ML estimates for known or invented materials (not first-principles results).

ML-r2SCAN gives KRbZr4N3O3 in P-31m, #162 an estimated energy gap of 0.00 eV.
ML-r2SCAN+rVV10 with HSE06 band edges gives Fe(110) on Si3N4(10−10) (α-silicon nitride structure) a Schottky barrier height for electrons of 3.71 eV.
an ML model of a dielectric-dependent hybrid + SOC gives β-Al0.25In0.25Ga1.5O3/β-Al1.25Ga0.75O3 on β-Ga2O3(001) (remark: this method failed a lab check) a conduction band lineup (β-Al1.25Ga0.75O3 measured from β-Al0.25In0.25Ga1.5O3) of 1.08 eV.
ML-r2SCAN, quasi-harmonic to first order predicts that CeMgHf3N6 in P21/m has a direction-averaged linear expansion coefficient αL(300 K) computed with the r2SCAN functional of 8.2 ×10⁻⁶ K⁻¹.